triclinic Si13H12BF2N3 (P-1) was studied in ML-r²SCAN+rVV10, where its average electron effective mass equals 1.65 m_0.
Rb6Na3MgZn2Br15 (Pnma) was studied in ML-r²SCAN+rVV10, where its average electron effective mass equals 0.41 m_0.